The numbers that follow are not calculations or measurements: all are machine-learned estimates of what the specified method would give. Some random noise has been added.

For the 1NN complex of an adsorbed Li atom with a single As atom replacing Mo in monolayer MoTe2, ML-estimated HSE06 gives the pair binding energy (neutral charge states, negative if unbound) as 1.80 eV.
ML-estimated r2SCAN predicts the interfacial dopant segregation energy for Se occupying one Ge site placed at the VSi2-on-Ge(001) interface (remark: an idealized interface) to be -2.43 eV.
For the binding energy (separated minus paired, all defects neutral) for a pair of adjacent defects in rutile SnO2 comprising the Na_Sn substitutional defect and the Te_O substitutional defect, the ML-estimated HSE06 value is 6.6 eV.
Based on ML-estimated HSE06, the binding energy for the Cr-on-Ge substitution immediately neighbouring substitutional Y on the Si site in SiGe (remark: all defects neutral) is estimated at 2.48 eV.
ML-estimated r2SCAN puts the dopant segregation energy (best interface site relative to the semiconductor interior, negative if the interface is preferred) for W (bcc) on Si(001) with one Au atom in an interstitial position at the interface (remark: an idealized interface) at -2.9 eV.
ML-estimated HSE06 neutral-pair binding energy for the 1NN complex of one Br atom in place of a host P atom with the Ga vacancy in zinc-blende GaP: 3.7 eV.
As for the Bi_Si substitutional defect where Cr meets Si(111) (remark: an idealized interface), the segregation energy (negative when the best interface site is more stable than a site inside the semiconductor) with ML-estimated r2SCAN comes out at -1.0 eV.
For the dopant segregation energy (positive if the dopant prefers the semiconductor interior to every interface site) of Zn on a host lattice site at the SiGe(001) face beneath a layer of Rh (remark: an idealized interface), ML-estimated r2SCAN yields -1.25 eV.
At the ML-estimated HSE06 level, the neutral complex binding energy for SiGe, ordered as zinc blende (the real alloy is random) with the Na_Ge substitutional defect sitting right next to Be at a site normally held by Ge is 1.1 eV.
The film-substrate work of separation (including relaxation, with the impurity remaining on the surface where it is more stable) that ML-estimated r2SCAN+rVV10 assigns to the Au(001)/HfSiO4(100) (zircon structure) stack with O at 8.9 atoms per nm² between the layers (remark: this method failed a lab check: a work of adhesion's change between two substrates) is about 0.8 J/m².
The value we adopt for the ML-estimated r2SCAN segregation energy (final minus initial energy as the dopant leaves the semiconductor interior for the best interface site) of the H interstitial at the Si(001) face beneath a layer of ZrGe2 (remark: an idealized interface) is about -1.43 eV.
Turning to Mo(110) in contact with V-ended SrVO3(001) (cubic perovskite structure) across an interface containing 3.4e14 atoms/cm² of N (remark: not checked against measurements), the ML-estimated r2SCAN film-substrate work of separation (including relaxation, with the impurity remaining on the surface where it is more stable) amounts to about 1.66 J/m².
In ML-estimated HSE06, the capture energy (drop in energy on adding one neutral interstitial to the neutral cluster) associated with the O interstitial attached to the vacancy-dopant cluster Bi2V in germanium is about 1.8 eV.
Evaluating the interface segregation energy (referenced to the dopant inside the semiconductor, negative if the best interface site attracts it) for Zn substituting for Si sitting between the Cu3Se2 (relaxed from COD 9009856) film and the Si(110) surface (remark: an idealized interface) with ML-estimated r2SCAN gives about -1.4 eV.
This section concerns interstitial Cu attached to a vacancy decorated with four Zn on adjacent substitutional sites in Si, whose attachment energy (one extra neutral interstitial joining a neutral cluster, positive if bound) in ML-estimated HSE06 is 2.1 eV.
